Machine-learning estimates, not calculations

Task: estimate the ML-r2SCAN+rVV10 result for perovskite Ti<sub>3</sub>AlC (100)/hexagonal LaZn<sub>5</sub> (10-10).
Answer: separation work 2.68 J/m^2

Task: estimate the ML-r2SCAN+rVV10 result for hexagonal Ti<sub>5</sub>Si<sub>3</sub> (10-11)/rhombohedral Ge<sub>4</sub>As<sub>2</sub>Te<sub>7</sub> (0001) (remark: this method failed a lab check: work of separation).
Answer: separation work 1.9 J/m^2

Q: What does ML-r2SCAN+rVV10 give for TaN (11-20) (P-62m)/fcc Pd (110)?
A: The separation work is 2.43 J/m^2.

Q: What does ML-r2SCAN+rVV10 give for tetragonal Cu<sub>2</sub>S (100)/rhombohedral SrCN<sub>2</sub> (01-12)?
A: The separation work is 0.56 J/m^2.

Task: estimate the ML-r2SCAN+rVV10 result for P-6m2 LiPd(10-10) on P-3m1 MgBr2(0001) (remark: this method failed a lab check: work of separation).
Answer: separation work 0.47 J/m^2

Task: estimate the ML-r2SCAN+rVV10 result for tetragonal RbAgO (101)/antifluorite K<sub>2</sub>Te (111).
Answer: separation work 0.42 J/m^2

Q: What does ML-r2SCAN+rVV10 give for Im-3m Ra(100) on Cmcm ZrSi2(001)?
A: The separation work is 1.09 J/m^2.

Task: estimate the ML-r2SCAN+rVV10 result for tetragonal CuAl<sub>2</sub> (110)/cubic LiCl (100) (remark: this method failed a lab check: work of separation).
Answer: separation work 0.32 J/m^2